Properties predicted by machine learning for real and hypothetical materials (not calculations):

## YBi3Te6 (Cm, no. 8)
ML-r2SCAN+rVV10 results
bulk modulus B0: 27.9 GPa

## Sb3S2 (I4/mmm, no. 139)
ML-r2SCAN+rVV10 results
bulk modulus B0: 51.7 GPa